# Output of a DFT surrogate for known or invented materials (not calculations)

Ir2Se4Zr (space group C2/m) by ML-r2SCAN => formation energy per atom -0.70 eV/atom
As6Cs2Fr4O18Zr3 (space group P-3m1) by ML-r2SCAN => high-frequency dielectric constant 3.41
tetragonal LiOH(001)/monoclinic TiS3(001) heterostructure, fit 3 by ML-r2SCAN+rVV10 with HSE06 band edges => valence band discontinuity ΔE_v (positive if higher in LiOH) -0.55 eV
(121)-oriented BGaLi2O4 surface (space group I-4) by ML-r2SCAN => E_surf 1.32 J/m2
Ni6Pd15Se20Ti7 (space group Amm2) by ML-PBEsol => shear modulus G 34.9 GPa
Al4Ge6La3 (space group P-3m1) by ML-r2SCAN => shear modulus G 35.6 GPa
Pd7Sn2Zr (space group I4/mmm) by ML-r2SCAN => predicted band gap 0.00 eV
amorphous Si69Mg24Al7 oxide by ML-r2SCAN with HSE06's shift (remark: a learned potential made the glass; this method failed a lab check) => predicted Tauc gap 6.41 eV
53TeO2·47PbO glass by ML-r2SCAN+rVV10 (remark: a learned potential made the glass) => volumetric mass density 6.85 g/cm³
zinc carbodiimide (space group P4_122) by ML-r2SCAN => ε(0) 8.7
Pt2Sc3Sn3 (space group P-62m) by ML-r2SCAN => shear modulus G 46.5 GPa
K2NbO6Pa (space group P4mm) by ML-r2SCAN => predicted band gap 3.20 eV
ordered Ba0.25Sr0.75S (space group R-3m) by ML-HSE06 => predicted band gap 3.25 eV
rhombohedral MgTiO3(0001)/cubic PbF2(111), fit 3 by ML-r2SCAN+rVV10 (remark: this method failed a lab check) => interfacial work of separation 1.04 J/m2
cubic TiC(100)/rhombohedral ZnTiO3(0001) interface by ML-r2SCAN+rVV10 with HSE06 band edges (remark: this method failed a lab check) => Φ_Bn 1.87 eV
Y0.92Sc0.08O0.704N0.531 glass by ML-r2SCAN+rVV10 (remark: a learned potential made the glass) => volumetric mass density 4.94 g/cm³
Ga5Mg3Sr2 (space group Ibam) by ML-r2SCAN => predicted band gap 0.00 eV
Al3MnO15P3Zn2 (space group P2_1/c), 300 K by ML-r2SCAN+U => κ_lat without phonon-isotope scattering 3.6 W/(m K)
(10-11)-oriented AsC4Ti6 surface (space group P6_3/mmc) by ML-r2SCAN => ΔE_N* (r2SCAN) -2.19 eV
Ba0.5Pb0.5ZrO3/AgTaO3 on La0.5Bi0.5LuO3(001) by an ML model of a dielectric-dependent hybrid with spin–orbit coupling (remark: this method failed a lab check) => conduction band discontinuity ΔE_c (positive if higher in AgTaO3) -1.13 eV
NaSbN2 (space group Pna21), at 300 K by ML-r2SCAN+rVV10 => κ_lat without phonon-isotope scattering 15.4 W/(m K)
Li3ZnSn2 (space group Fm-3m) by ML-r2SCAN => formation energy per atom -0.29 eV/atom
Y2AlSe (space group Cmcm), (110) surface by ML-r2SCAN => work function 2.87 eV
C2/c Cu6Sn5(100) on Pbcm CaNb2O4(100) by ML-r2SCAN+rVV10 (remark: this method failed a lab check) => interfacial work of separation 1.35 J/m2
ScCoNiGe3 (space group I4/mmm) by ML-PBEsol => electrical resistivity at 300 K 38.7 uOhm cm
amorphous C81Lu19 oxide by ML-r2SCAN (remark: a learned potential made the glass) => static dielectric constant ε_0 6.26
(110)-oriented As2BaRh2 surface (space group C2/c) by ML-r2SCAN => E_surf 0.78 J/m2
BrNSr (space group Pmmn) by ML-r2SCAN+rVV10 => shear modulus G 14.5 GPa
Pt3Sn(111) deposited on matlockite-structured LaOCl(001) by ML-r2SCAN+rVV10 with HSE06 band edges => Φ_Bn 2.45 eV
crystalline NbMoC2 on amorphous HfO2 with 7 O/nm² between them by ML-r2SCAN (remark: a learned potential made the glass; this method failed a lab check) => effective work function (EWF) 4.51 eV
lutetium orthotantalate (space group P2/c), temperature: 300 by ML-r2SCAN+rVV10 => κ_L (avg., isotopically pure, 300 K, r2SCAN-BTE) 6.0 W/(m K)
61.1SnO2·21.5In2O3·17.4Nb2O5 glass by ML-r2SCAN+rVV10 (remark: a learned potential made the glass) => formation energy per atom -2.08 eV/atom